1. Mn₂Li₃O₅ (P1̄, No. 2): ML-r²SCAN+U (remark: without LO-TO splitting) highest-frequency Γ mode without LO–TO splitting 651 1/cm